According to ML-r²SCAN, Al10Ga3Cu5Ag2 in Cmcm has a ρ0λ along the best axis of 12.9 ×10⁻¹⁶ Ω m².
At the ML-r²SCAN level, La2IrPdZn in P4/nmm shows a ρ0λ along the best axis of 19.1 ×10⁻¹⁶ Ω m².
At the ML-r²SCAN level, monoclinic NbAg3Te3P in P2/m, #10 shows a ρ0λ along the best axis of 22.4 ×10⁻¹⁶ Ω m².
At the ML-r²SCAN level, PdTiNi2 in P4/mmm shows a ρ0λ along the best axis of 30.2 ×10⁻¹⁶ Ω m².
At the ML-r²SCAN level, BaCa4 in Immm shows a ρ0λ along the best axis of 32.9 ×10⁻¹⁶ Ω m².
At the ML-r²SCAN+U+rVV10 level, tetragonal Ca2NiO3Cl in P4/nmm, #129 shows a ρ0λ along the best axis of 64.8 ×10⁻¹⁶ Ω m².
At the ML-r²SCAN level, hexagonal TlLa2Ga6 in P6/mmm, #191 shows a ρ0λ along the best axis of 19.5 ×10⁻¹⁶ Ω m².
According to ML-r²SCAN, monoclinic Hf2CuN in P21/m, #11 has a ρ0λ along the best axis of 12.1 ×10⁻¹⁶ Ω m².
At the ML-r²SCAN level, CrZrTmGe in P4mm shows a ρ0λ along the best axis of 15.7 ×10⁻¹⁶ Ω m².
At the ML-r²SCAN+rVV10 level, monoclinic InCuBiSbTe4 in P21/m, #11 shows a ρ0λ along the best axis of 73 ×10⁻¹⁶ Ω m².
According to ML-r²SCAN, HfPdAg in P4/nmm has a ρ0λ along the best axis of 15.9 ×10⁻¹⁶ Ω m².
According to ML-r²SCAN, Sc2W4PtAs3 in P-4m2 has a ρ0λ along the best axis of 18.0 ×10⁻¹⁶ Ω m².
According to ML-r²SCAN, monoclinic Pt3InB in C2/m, #12 has a ρ0λ along the best axis of 12.5 ×10⁻¹⁶ Ω m².
According to ML-r²SCAN, MnSr2Zn2 in R-3m has a ρ0λ along the best axis of 20.4 ×10⁻¹⁶ Ω m².
According to ML-r²SCAN, monoclinic La3Co4Ge4 in C2/m, #12 has a ρ0λ along the best axis of 26.9 ×10⁻¹⁶ Ω m².
At the ML-r²SCAN level, tetragonal Ti4NbRu in P4/mmm, #123 shows a ρ0λ along the best axis of 7.8 ×10⁻¹⁶ Ω m².
According to ML-r²SCAN, monoclinic Sr2YZnIn3Pd2 in Pm, #6 has a ρ0λ along the best axis of 14.5 ×10⁻¹⁶ Ω m².
According to ML-r²SCAN, tetragonal MnPd7Bi2As2 in I4/mmm, #139 has a ρ0λ along the best axis of 13.5 ×10⁻¹⁶ Ω m².
At the ML-r²SCAN level, SrTc3Ge7 in R-3c shows a ρ0λ along the best axis of 32.9 ×10⁻¹⁶ Ω m².
At the ML-r²SCAN level, orthorhombic ScAu4Cu2 in Cmmm, #65 shows a ρ0λ along the best axis of 10.9 ×10⁻¹⁶ Ω m².
At the ML-r²SCAN level, orthorhombic Mg4Sc2Rh3W3 in Cmmm, #65 shows a ρ0λ along the best axis of 12.6 ×10⁻¹⁶ Ω m².
According to ML-r²SCAN, Ba2Sr5Mg3Pd6 in Pm has a ρ0λ along the best axis of 29.2 ×10⁻¹⁶ Ω m².
At the ML-r²SCAN level, orthorhombic Au2Sb in Cmc21, #36 shows a ρ0λ along the best axis of 13.0 ×10⁻¹⁶ Ω m².
At the ML-r²SCAN level, tetragonal YFeIn6 in P4/mmm, #123 shows a ρ0λ along the best axis of 19.6 ×10⁻¹⁶ Ω m².
According to ML-r²SCAN, triclinic Sr7Ti9Al4Si21 in P1, #1 has a ρ0λ along the best axis of 35.4 ×10⁻¹⁶ Ω m².
According to ML-r²SCAN, Mg5ZnIn in P4/mmm has a ρ0λ along the best axis of 11.1 ×10⁻¹⁶ Ω m².
According to ML-r²SCAN, LaRh2In5 in Immm has a ρ0λ along the best axis of 14.2 ×10⁻¹⁶ Ω m².
According to ML-r²SCAN, tetragonal ordered CuTe0.5S0.5 in P-4m2, #115 has a ρ0λ along the best axis of 11.0 ×10⁻¹⁶ Ω m².
At the ML-r²SCAN level, tetragonal ordered LaIn0.5Ga0.5Si2Au4 in P4/mmm, #123 shows a ρ0λ along the best axis of 14.3 ×10⁻¹⁶ Ω m².
According to ML-r²SCAN, monoclinic Ba8Rh2Te in C2/m, #12 has a ρ0λ along the best axis of 46.4 ×10⁻¹⁶ Ω m².
According to ML-r²SCAN, Ta5Rh4N in P4/mmm has a ρ0λ along the best axis of 6.73 ×10⁻¹⁶ Ω m².
According to ML-r²SCAN, trigonal LaMgLi2Si2 in P-3m1, #164 has a ρ0λ along the best axis of 18.0 ×10⁻¹⁶ Ω m².